- amorphous Si34.8Sr3.4O38.9N22.8: ML-r2SCAN meta-GGA (remark: a learned potential made the glass) predicted Eg (with band tails) 3.44 eV
- amorphous Si31Mg3.4O65.5: ML-r2SCAN meta-GGA (remark: a learned potential made the glass) predicted Eg (with band tails) 4.81 eV
- amorphous Sr24.5Si19.2O42.8N13.5: ML-r2SCAN meta-GGA (remark: a learned potential made the glass) predicted Eg (with band tails) 2.83 eV
- amorphous Si30.5Sc3.4O66.1: ML-HSE06 hybrid DFT (remark: a learned potential made the glass) predicted Eg (with band tails) 6.09 eV
- amorphous La49Y29Si22 oxide: ML-r2SCAN meta-GGA (remark: a learned potential made the glass) predicted Eg (with band tails) 4.21 eV
- amorphous Ge28As4Se68: ML-r²SCAN+D3 (remark: a learned potential made the glass) predicted bandgap without tail states 1.73 eV
- amorphous Si16.8Ta9.2La6.9O67.1: ML-HSE06 hybrid DFT (remark: a learned potential made the glass) predicted Eg (with band tails) 5.29 eV
- amorphous arsenic-tellurium-selenium (38 at.% As, 55 at.% Te and 7 at.% Se): ML-r²SCAN+D3 (remark: a learned potential made the glass) predicted bandgap without tail states 1.03 eV
- amorphous silicon-arsenic-sulfur (10 at.% Si, 6 at.% As and 84 at.% S): ML-r²SCAN+D3 (remark: a learned potential made the glass) predicted bandgap without tail states 2.51 eV
- amorphous Sc26.1Ta5.5Si4Ti1.1O63.2: ML-HSE06 hybrid DFT (remark: a learned potential made the glass) predicted Eg (with band tails) 4.94 eV
- amorphous Si59Sc23Sr18 oxide: ML-HSE06 hybrid DFT (remark: a learned potential made the glass) predicted Eg (with band tails) 5.63 eV
- amorphous Mg47Al28Ta18Si7 oxide: ML-HSE06 hybrid DFT (remark: a learned potential made the glass) predicted Eg (with band tails) 5.14 eV